These calculated values have been blurred a little, so none is exact

crystal & case & functional & Eb (neutral pair from neutral constituents, positive = bound) [eV] \\
\hline
hexagonal BN & oxygen-aluminum pair (O(N)–Al(B)) & approximate HSE06 & 2.23 \\